Estimates, from a fitted model

# ML-estimated band gap [eV]; ML-estimated hardness [gigapascals]; ML-estimated thermal expansion coefficient [10⁻⁶/K]; ML-estimated shear modulus μ [gigapascals]
Al2Cd2In2HgTe9 | 1.51 1.63 8.7 16.1
RbIn(SnTe3)2 | 1.09 1.21 18.7 9.3
Mg0.943Ga0.057S | 4.98 2.56 16.6 49.7
LiAg3TiSe4 | 1.71 1.68 12.8 11.7
LiTa3(TeO6)2 | 4.11 6.4 8.8 47.6
R-3m AgSc0.25Al0.75O2 | 3.28 8.4 7.1 62
CsSmSnSe4 | 1.97 1.65 17.9 11.7
C2/m KAg3S2 | 1.29 0.52 26.9 14.3
Cs2GeBr3.07Cl2.93 | 2.78 0.92 40.7 5.9
Sr3Br0.0736N0.8464O0.06Sb | 1.19 3.36 13.7 37.2
Cs2Al3AgSe6 | 2.85 1.52 20.8 9.8
Cd2Bi0.96Sb0.04VO6 | 2.74 3.98 9.8 31.2
BaTe0.8O0.2 | 2.80 1.56 16.1 16.8
K4H2BS3 | 3.76 1.11 30.6 9.2
PrInS3 | 1.59 2.60 13.1 31.2
P4/nmm FeTe0.368Se0.552 | 0.64 2.04 16.4 19.2
ZnRh2Se4 | 1.01 3.96 9.3 35.2
Ba3Cu6Ge8O25 | 2.78 5.4 7.1 31.7
Zn0.16Hg0.84Se | 0.45 0.53 5.1 16.2
GeGa2Ag2Se6 | 1.96 2.77 9.0 18.5
NaZnB2ClO4 | 5.70 3.87 15.1 22.6
SrTi0.3Sn0.7O3 | 3.81 9.4 8.9 92
R-3m EuH0.02OF0.98 | 3.50 6.5 12.0 54
Sn0.23Ca0.77Se | 1.82 2.18 16.8 31.3
P63mc Mg0.98Mn0.02S | 4.84 2.00 11.3 35.8
Ge0.0997Sn0.8973Se | 0.84 0.83 16.3 17.4
Na2SrGeTe4 | 1.37 1.24 25.8 10.2
InP0.49Sb0.51 | 0.57 3.61 5.3 27.1
Pb2SP2O11 | 4.67 2.69 15.6 26.0
Fm-3m Cs0.6Tl2.4CeBr6 | 2.70 0.58 26.4 7.7
Co0.8Cu0.2As3 | 0.32 8.1 9.6 77
In1.9Fe0.1O3 | 3.13 8.4 8.8 63